At the ML-r2SCAN+rVV10 level, rhombohedral Li2Zn3Si2 (R-3m, no. 166) shows a bulk modulus of 65 GPa.